* Mo3NaO6 (P-1): ML-r2SCAN meta-GGA highest polar LO phonon frequency 756 cm-1
* La₂TeS₂ (Immm, no. 71): ML-r2SCAN and r2SCAN+rVV10 highest polar LO phonon frequency 318 cm-1
* BiMn₂SbO₆ (Pnma, no. 62): ML-r2SCAN+U and HSE06 highest polar LO phonon frequency 726 cm-1
* LaIn3(LuO3)4 (R32): ML-r2SCAN meta-GGA highest polar LO phonon frequency 633 cm-1
* HfTeO₅ (C2/c, no. 15): ML-r2SCAN meta-GGA highest polar LO phonon frequency 920 cm-1
* NaGd₂F₇ (R3̄m, no. 166): ML-r2SCAN meta-GGA highest polar LO phonon frequency 494 cm-1
* CaScO(BO₃) (Pnma, no. 62): ML-r2SCAN meta-GGA highest polar LO phonon frequency 1414 cm-1
* MgP2 (I4122): ML-r2SCAN meta-GGA highest polar LO phonon frequency 462 cm-1
* LiBaCrF₆ (P2₁/c, no. 14): ML-r2SCAN+U and HSE06 highest polar LO phonon frequency 652 cm-1
* ScGaCO (R-3m): ML-r2SCAN meta-GGA highest polar LO phonon frequency 759 cm-1
* Cs3Au3Bi2 (Ibam): ML-r2SCAN meta-GGA highest polar LO phonon frequency 170 cm-1
* Ba₂AgBi (R3̄m, no. 166): ML-r2SCAN+rVV10 and r2SCAN highest polar LO phonon frequency 120 cm-1
* ZrTiS₆ (Pm, no. 6): ML-r2SCAN+rVV10 and r2SCAN highest polar LO phonon frequency 580 cm-1
* Ra₃Sn₂(BO₃)₃Cl (C222₁, no. 20): ML-r2SCAN meta-GGA highest polar LO phonon frequency 1386 cm-1
* K₂S (Fm3̄m, no. 225): ML-r2SCAN and r2SCAN+rVV10 highest polar LO phonon frequency 235 cm-1
* Ba₂LaInTe₅ (Cmc2₁, no. 36): ML-r2SCAN and r2SCAN+rVV10 highest polar LO phonon frequency 189 cm-1
* TlBH₄ (F4̄3m, no. 216): ML-r2SCAN meta-GGA highest polar LO phonon frequency 2439 cm-1
* SnCd₂P₂Se (Cmc2₁, no. 36): ML-r2SCAN and r2SCAN+rVV10 highest polar LO phonon frequency 360 cm-1
* C₁₀H₆CuN₄PtS₄ (P4₂/mmc, no. 131): ML-r2SCAN+U+rVV10 and HSE06 highest polar LO phonon frequency 3258 cm-1
* Na₃Ni₂NbO₆ (C2/m, no. 12): ML-r2SCAN+U and HSE06 highest polar LO phonon frequency 698 cm-1
* NdSnO₃ (Pnma, no. 62): ML-r2SCAN+U and HSE06 highest polar LO phonon frequency 622 cm-1
* Zn(IO3)2 (P21): ML-r2SCAN meta-GGA highest polar LO phonon frequency 842 cm-1
* Y3KO6 (P-1): ML-r2SCAN meta-GGA highest polar LO phonon frequency 771 cm-1
* Li₂Pb₂CuB₄O₁₀ (C2/c, no. 15): ML-r2SCAN meta-GGA highest polar LO phonon frequency 1451 cm-1